# Output of a DFT surrogate for materials that may not exist

Q: What does ML-r2SCAN with hybrid band edges give for amorphous Zr0.7Nb0.3O1.31N0.56 on monolayer WSe2 (remark: a learned potential made the glass; this method failed a lab check)?
A: The electron barrier is 0.13 eV.

Q: What does ML-DFT-r2SCAN give for Ga3Sc10La5 (No. 65)?
A: The shear modulus is 28.0 GPa.

Task: estimate the ML-DFT-r2SCAN result for CaPdSeO6 (P2/m).
Answer: static dielectric constant 11.2

Task: estimate the ML-DFT-HSE06 result for CeV2Ni2GeO11 (P-3m1).
Answer: predicted band gap 2.68 eV

Task: estimate the ML-DFT-HSE06 result for a tungsten-on-nitrogen antisite defect in WYN3 (No. 161) (remark: further charges may be stable).
Answer: transition level above valence band (+1/0) 2.25 eV

Task: estimate the ML-HSE06+D3 result for the neutral sulfur vacancy in GaYS3 (No. 36) (S-rich).
Answer: formation energy 3.19 eV

Task: estimate the ML-r2SCAN with HSE06 band edges result for AlN(0001) covered by Ta2AlC (remark: this method failed a lab check).
Answer: electron barrier 2.04 eV

Q: What does ML-HSE06+SOC give for the AlSb/In0.375Al0.625As0.375Sb0.625 heterojunction, (001) orientation, at the in-plane lattice constant of InAs (remark: this method failed a lab check)?
A: The hole barrier from the first layer into the second is 0.03 eV.